Estimates for ideal, clean interfaces

- bcc K(110) on rutile IrO2(100): ML-r2SCAN+rVV10 work per unit area to separate the interface into two free surfaces 2.28 J m⁻²
- hexagonal GdInO3(11-20) on monoclinic Sr2B2O5(100): ML-r2SCAN+rVV10 work per unit area to separate the interface into two free surfaces 0.85 J m⁻²
- Fm-3m NaBr(100) on P6/mmm Li3N(10-10): ML-r2SCAN+rVV10 work per unit area to separate the interface into two free surfaces 0.26 J m⁻²
- cubic ErSb(100) on tetragonal TaTe4(100): ML-r2SCAN+rVV10 work per unit area to separate the interface into two free surfaces 0.55 J m⁻²
- I4/mcm Ta2Si(101) on P63/mmc Ti2AlC(0001): ML-r2SCAN+rVV10 work per unit area to separate the interface into two free surfaces 4.12 J m⁻²
- Ca(001)/ZrSi2(001) interface: ML-r2SCAN+rVV10 (remark: this method has passed no lab check, and failed one on pairs that react) reversible work per unit area to separate the interface into two free surfaces 1.62 J m⁻²
- hexagonal ZrB2(10-11) on hexagonal MgB2(10-11): ML-r2SCAN+rVV10 work per unit area to separate the interface into two free surfaces 5.02 J m⁻²
- orthorhombic Ir3Si4(100) on trigonal Si3N4(10-10): ML-r2SCAN+rVV10 (remark: this method failed a lab check: work of separation) work per unit area to separate the interface into two free surfaces 2.88 J m⁻²
- Pm-3m TiRe(100) on Pm-3m VIr3(110): ML-r2SCAN+rVV10 work per unit area to separate the interface into two free surfaces 5.65 J m⁻²
- cubic La(111) on L12 VIr3(100): ML-r2SCAN+rVV10 work per unit area to separate the interface into two free surfaces 4.17 J m⁻²
- CsCl-type NdZn(100) on orthorhombic Nb2C(100): ML-r2SCAN+rVV10 work per unit area to separate the interface into two free surfaces 3.25 J m⁻²
- Hf(0001) on TiN(001) (rock salt structure): ML-r2SCAN+rVV10 (remark: this method has passed no lab check, and failed one on pairs that react) reversible work per unit area to separate the interface into two free surfaces 3.16 J m⁻²
- cubic Rb2Se(111) on cubic ZrO2(111): ML-r2SCAN+rVV10 work per unit area to separate the interface into two free surfaces 0.22 J m⁻²
- P63/mmc Ti2InN(0001) on Fm-3m Pd(110): ML-r2SCAN+rVV10 work per unit area to separate the interface into two free surfaces 5.31 J m⁻²
- Au(001)/Si-terminated Mo3Si(110) interface: ML-r2SCAN+rVV10 (remark: this method has passed no lab check, and failed one on pairs that react) reversible work per unit area to separate the interface into two free surfaces 2.62 J m⁻²
- cubic TiRu(110) on orthorhombic Ca2Ge(100): ML-r2SCAN+rVV10 (remark: this method failed a lab check: work of separation) work per unit area to separate the interface into two free surfaces 1.76 J m⁻²